Surrogate-model predictions

Formula	Symmetry	System	Functional	Remark	Result
rhombohedral LaAlO$_{3}$	R$\bar{3}$c	pair made of a substitutional Ca impurity at the Al site and a substitutional P impurity at the La site (Ca$_{\mathrm{Al}}$–P$_{\mathrm{La}}$)	ML-estimated DFT-HSE06	shallow levels aren't counted	charge-state transition level (3-/4-) referenced to the VBM 5.14 eV
4H-SiC	-	pair made of a substitutional Fe impurity at the Si site and a substitutional S impurity at the C site (Fe$_{\mathrm{Si}}$–S$_{\mathrm{C}}$)	ML-predicted DFT-HSE06	shallow levels aren't counted	charge-state transition level (2+/+) referenced to the VBM 0.26 eV
CuAu-I ordered InGaAs2	P-4m2	F on As's site next to La on In's site, an ordered alloy	surrogate DFT-HSE06	shallow levels aren't counted	charge-state transition level (2+/+) referenced to the VBM 0.4 eV
cubic Sc2O3	Ia-3	interstitial Be next to interstitial Fe	surrogate DFT-HSE06	shallow levels aren't counted	charge-state transition level (0/2-) referenced to the VBM 5.55 eV
zinc-blende SiGe	F-43m	Pt on Ge's site next to a vacancy of Ge, an ordered alloy	ML-DFT-HSE06	shallow levels aren't counted	charge-state transition level (-/2-) referenced to the VBM 0.65 eV
m-ZrO$_{2}$	-	pair made of a substitutional Ti impurity at the Zr site and Be in an interstitial position (Ti$_{\mathrm{Zr}}$–Be$_{\mathrm{i}}$)	surrogate DFT-HSE06	shallow levels aren't counted	charge-state transition level (+/0) referenced to the VBM 4.46 eV
β-Ga$_{2}$O$_{3}$	C2/m	pair made of a substitutional F impurity at the O site and a substitutional Mo impurity at the Ga site (F$_{\mathrm{O}}$–Mo$_{\mathrm{Ga}}$)	ML-estimated DFT-HSE06	shallow levels aren't counted	charge-state transition level (2+/+) referenced to the VBM 2.58 eV
wurtzite AlN	-	pair made of a substitutional Na impurity at the Al site and Be in an interstitial position (Na$_{\mathrm{Al}}$–Be$_{\mathrm{i}}$)	ML-estimated DFT-HSE06	shallow levels aren't counted	charge-state transition level (+/0) referenced to the VBM 0.77 eV
zinc-blende ZnSe	-	pair made of a substitutional C impurity at the Se site and a substitutional N impurity at the Se site (C$_{\mathrm{Se}}$–N$_{\mathrm{Se}}$)	estimated DFT-HSE06	shallow levels aren't counted	charge-state transition level (2-/3-) referenced to the VBM 1.41 eV
zinc-blende GaSb	F-43m	C on Ga's site next to a vacancy of Ga	estimated DFT-HSE06	shallow levels aren't counted	charge-state transition level (-/2-) referenced to the VBM 0.22 eV
θ-Al$_{2}$O$_{3}$	-	pair made of a substitutional Ba impurity at the Al site and an Al monovacancy (Ba$_{\mathrm{Al}}$–V$_{\mathrm{Al}}$)	ML-estimated DFT-HSE06	shallow levels aren't counted	charge-state transition level (2-/3-) referenced to the VBM 2.95 eV
zinc-blende GaAs	F-43m	Re on Ga's site next to interstitial Mn	surrogate DFT-HSE06	shallow levels aren't counted	charge-state transition level (+/0) referenced to the VBM 0.85 eV
wurtzite GaN	P6$_{3}$mc	pair made of Be in an interstitial position and a N self-interstitial (Be$_{\mathrm{i}}$–N$_{\mathrm{i}}$)	ML-estimated DFT-HSE06	shallow levels aren't counted	charge-state transition level (3+/2+) referenced to the VBM 0.14 eV
2H-MoS$_{2}$	P6$_{3}$/mmc	pair made of a substitutional Ca impurity at the Mo site and H in an interstitial position (Ca$_{\mathrm{Mo}}$–H$_{\mathrm{i}}$)	ML-estimated DFT-HSE06	shallow levels aren't counted	charge-state transition level (0/-) referenced to the VBM 0.22 eV
2H-WSe$_{2}$	-	pair made of a substitutional As impurity at the W site and a substitutional Nb impurity at the W site (As$_{\mathrm{W}}$–Nb$_{\mathrm{W}}$)	ML-DFT-HSE06	shallow levels aren't counted	charge-state transition level (0/-) referenced to the VBM 0.54 eV
diamond-cubic Ge	Fd$\bar{3}$m	pair made of substitutional Te and C in an interstitial position (Te$_{\mathrm{Ge}}$–C$_{\mathrm{i}}$)	ML-predicted DFT-HSE06	shallow levels aren't counted	charge-state transition level (+/0) referenced to the VBM 0.47 eV
A-La$_{2}$O$_{3}$	-	pair made of a substitutional C impurity at the O site and a substitutional C impurity at the O site (C$_{\mathrm{O}}$–C$_{\mathrm{O}}$)	ML-DFT-HSE06	shallow levels aren't counted	charge-state transition level (8+/6+) referenced to the VBM 1.37 eV
h-BN	P63/mmc	La on B's site next to interstitial Co	surrogate DFT-HSE06	shallow levels aren't counted	charge-state transition level (3+/2+) referenced to the VBM 0.01 eV
diamond cubic Si	-	pair made of substitutional S and Ni in an interstitial position (S$_{\mathrm{Si}}$–Ni$_{\mathrm{i}}$)	surrogate DFT-HSE06	shallow levels aren't counted	charge-state transition level (+/0) referenced to the VBM 0.68 eV
zinc-blende CdTe	F$\bar{4}$3m	pair made of a substitutional C impurity at the Te site and Fe in an interstitial position (C$_{\mathrm{Te}}$–Fe$_{\mathrm{i}}$)	estimated DFT-HSE06	shallow levels aren't counted	charge-state transition level (2+/0) referenced to the VBM 0.04 eV
sphalerite ZnTe	-	pair made of a substitutional Hf impurity at the Zn site and a Zn monovacancy (Hf$_{\mathrm{Zn}}$–V$_{\mathrm{Zn}}$)	ML-predicted DFT-HSE06	shallow levels aren't counted	charge-state transition level (0/2-) referenced to the VBM 2.01 eV
2H-WS2	P63/mmc	Cl on S's site next to Sn on W's site	surrogate DFT-HSE06	shallow levels aren't counted	charge-state transition level (0/-) referenced to the VBM 0.03 eV
ordered Hf$_{0.5}$Zr$_{0.5}$O$_{2}$	Pc	pair made of a substitutional Br impurity at the O site and a substitutional Re impurity at the Zr site (Br$_{\mathrm{O}}$–Re$_{\mathrm{Zr}}$), chemically ordered alloy	surrogate DFT-HSE06	shallow levels aren't counted	charge-state transition level (3+/2+) referenced to the VBM 2.57 eV
β-Si$_{3}$N$_{4}$	-	pair made of a substitutional C impurity at the Si site and a substitutional Na impurity at the Si site (C$_{\mathrm{Si}}$–Na$_{\mathrm{Si}}$)	ML-DFT-HSE06	shallow levels aren't counted	charge-state transition level (3-/5-) referenced to the VBM 5.35 eV